Surrogate-model predictions

We ran estimated r2SCAN+rVV10 on Pm-3m Ti3AlC(100) on Fddd TiSi2(010) and found that its W_sep is 3.4 J/m^2.
We ran estimated r2SCAN+rVV10 on a Cd(0001)/V3B4(001) stack and found that its W_sep is 2.39 J/m^2.
When a LaMg2(110)/YIr2(110) stack is calculated with estimated r2SCAN+rVV10, the W_sep is 3.68 J/m^2.
We ran estimated r2SCAN+rVV10 on a TbAs(100)/PdTe2(0001) stack and found that its W_sep is 0.67 J/m^2.
When I41/amd Mo2N(101) on P63/mmc InGaO3(0001) is calculated with estimated r2SCAN+rVV10 (remark: this method failed a lab check: work of separation), the W_sep is 2.55 J/m^2.
We ran estimated r2SCAN+rVV10 on Fm-3m Ba2MgWO6(100) on Fm-3m BaO(100) and found that its W_sep is 2.71 J/m^2.
When a LuRh2(110)/InTaO4(010) stack is calculated with estimated r2SCAN+rVV10 (remark: this method failed a lab check: work of separation), the W_sep is 2.23 J/m^2.
When a Zr5Te4(100)/K2O(110) stack is calculated with estimated r2SCAN+rVV10 (remark: this method failed a lab check: work of separation), the W_sep is 0.93 J/m^2.
When a NbPd3(112)/MgB9N(0001) stack is calculated with estimated r2SCAN+rVV10 (remark: this method failed a lab check: work of separation), the W_sep is 3.89 J/m^2.
We ran estimated r2SCAN+rVV10 on R-3m RbTmO2(0001) on P-3m1 Pd3P2S8(0001) and found that its W_sep is 0.51 J/m^2.
When Pnma IrGe(011) on P-421c Pd4S(110) is calculated with estimated r2SCAN+rVV10, the W_sep is 3.13 J/m^2.
When an α-W(111)/HfTe5(010) stack is calculated with estimated r2SCAN+rVV10, the W_sep is 1.88 J/m^2.